Wherever a method is named below, the value is a machine-learned estimate of what it would give, not a calculation or measurement. Some random noise has been added.

With exchange and correlation described by ML-HSE06, the total binding energy (fully separated minus clustered, neutral charge states throughout) for the Zn2SiV complex in germanium is about 1.9 eV.
Applied to the 1NN complex of one Ni atom in an interstitial position with substitutional Y on the Si site in Si (remark: all defects neutral), ML-HSE06 gives the binding energy as about 1.9 eV.
The binding energy (energy released when two neutral defects form a neutral pair) obtained with ML-HSE06 for substitutional N directly beside a single Ru atom replacing Ge in germanium is 1.5 eV.
What does ML-HSE06 give for the pair dissociation energy (energy needed to split the neutral pair into isolated neutral defects) of the Hf interstitial next to substitutional Sb on the Ge site in Ge? 0.0 eV.
